Machine-learning estimates (not first-principles results):

[ML-r²SCAN] BaMo2O12V2 [P2_1/c, #14]: high-frequency dielectric constant = 4.33
[ML-HSE06+D3] MoS2Se2W [Pmma, #51]: formation energy per atom = -0.81 eV/atom
[ML-r2SCAN+rVV10] a-Te59Ge19P16S6 (remark: a learned potential made the glass): elastic modulus = 21.3 GPa
[ML-HSE06] CaO6Sn3Sr3 [C2, #5], V_Sr (remark: further charges may be stable): charge-state transition level (0/1-) referenced to the VBM = 0.05 eV
[ML-r²SCAN] Np4O12Ti [P-1, #2]: high-frequency dielectric constant = 6.16
[ML-RPBE] B2Fe9Ge4 [I-42m, #121], (110) face: RPBE-calculated adsorption energy E_ads for CO = -1.25 eV
[ML-r2SCAN+rVV10 with HSE06 band edges] BaSO4 (001)–Au (001) interface: Schottky barrier to the conduction band = 4.77 eV
[ML-r²SCAN] Mg4NiSb [Cmce, #64]: K0 = 52 GPa
[ML-r2SCAN+rVV10 with HSE06 band edges] tin(II) selenide [Pnma, #62], N_Se (remark: further charges may be stable): charge-state transition level (0/1-) referenced to the VBM = 0.00 eV
[ML-r²SCAN] (Lu,Sc)Ox-inserted amorphous SiO2/HfO2 (inserted cations: 75% Lu, 25% Sc) (remark: a learned potential made the glass; this method failed a lab check; the HfO2 is largely crystalline): threshold-voltage change (ΔVTH) = -0.216 V
[ML-r2SCAN+U] Ba3Co2WO9 [P1]: K0 = 110 GPa
[ML-r2SCAN+rVV10 with HSE06 band edges] rhombohedral ZnGeO3 (0001) grown on tetragonal AlInP2 (100) [zincblende (110)]: Ev(ZnGeO3) - Ev(AlInP2) = -2.56 eV
[ML-r2SCAN+rVV10] Sc-terminated ScB2 (0001)–Au (111) interface (remark: this method failed a lab check): work of separation = 3.91 J/m²
[ML-r2SCAN+rVV10 with HSE06 band edges] cubic Ar (100) grown on cubic CdTe (110), coincidence cell 2: Ev(Ar) - Ev(CdTe) = -5.53 eV
[ML-r2SCAN+rVV10] Ti-terminated TiB2 (0001)–Pt3Sn (111) interface (remark: this method failed a lab check): work of separation = 5.15 J/m²
[ML-r2SCAN+U] CaBiFeTiS6 [Imm2]: average electron effective mass = 3.4 m₀
[ML-r2SCAN+rVV10] stack of two Mn monolayers (remark: this method failed a lab check): work of separation = 0.390 J/m²
[ML-r²SCAN] Ag3Au2Pd5Tl5 [R3m, #160]: shear modulus = 19.7 GPa
[ML-r²SCAN] Ir2PbS6Sn [P6_3/m, #176], (0001) face: ionisation energy = 4.09 eV
[ML-r2SCAN+rVV10] BrCl2ORb5 [Immm, #71]: mh* = 1.50 m₀
[ML-r2SCAN+rVV10 with HSE06 band edges] rhombohedral LiRhO2 (10-14) grown on orthorhombic Sb2Se3 (100): Ev(LiRhO2) - Ev(Sb2Se3) = -0.23 eV
[ML-HSE06] Cu5O4Sc [Immm, #71], Zn_Sc (remark: further charges may be stable): charge-state transition level (0/1-) referenced to the VBM = 0.11 eV
[ML-r2SCAN+rVV10 with HSE06 band edges] monolayer MoSi2N4 on MoSi2(110) (remark: this method failed a lab check): Schottky barrier to the conduction band = 0.24 eV
[ML-r2SCAN with hybrid band edges] Al2Si2O7 in contact with 4H-SiC (remark: a learned potential made the glass; this method failed a lab check): electron barrier height = 1.93 eV
[ML-r²SCAN] PdW2 [I4/mmm, #139], single Pd ↔ W site swap, charge: 0: total energy change on exchanging the positions of two nearby atoms = 1.46 eV
[an ML model of a dielectric-dependent hybrid+SOC] PbGe0.75Ti0.25O3/LaSc0.5Al0.5O3 interface, strained to NaTa0.25Nb0.75O3 (001) (remark: this method failed a lab check): Ev(PbTi0.25Ge0.75O3) - Ev(LaAl0.5Sc0.5O3) = 0.99 eV
[ML-r²SCAN] Er2N4Zr3 [C2/m, #12], (010) face: E_surf = 1.48 J/m²
[ML-r²SCAN] BaRh4Ti3 [R-3m, #166], (0001) face: vacuum work function = 2.06 eV
[ML-r²SCAN] Y3IrIn5 [P-62m]: estimated energy band gap = 0.00 eV
[ML-r2SCAN+rVV10] a-HfO2-Al2O3-Bi2O3 (16.6 mol% Al2O3 and 15.9 mol% Bi2O3, balance HfO2) (remark: a learned potential made the glass): elastic modulus = 113 GPa
[ML-r²SCAN] BaCa2Na [P1, #1]: formation energy per atom = 0.02 eV/atom
[ML-r²SCAN] Ba6F11Li2N [P-3m1, #164]: formation energy per atom = -3.51 eV/atom